Machine-learning estimates (not calculations):

YPd6Sn (113) surface [P4/mmm, No. 123] by ML-r2SCAN meta-GGA -> adsorption energy of H by r2SCAN -0.78 eV
Sr7Fe3O2 [Cmmm], (010) surface by an ML model of the study of adsorption in HSE06 (starting from r2SCAN's structures) -> adsorption energy of S by HSE06 -3.04 eV
LaFe5 [F-43m, No. 216] by ML-r2SCAN meta-GGA -> plasma frequency 3.09 eV
potassium thioarsenite (K3AsS3) [P213, No. 198] by ML-r2SCAN+rVV10 -> electron effective mass 8.2 electron masses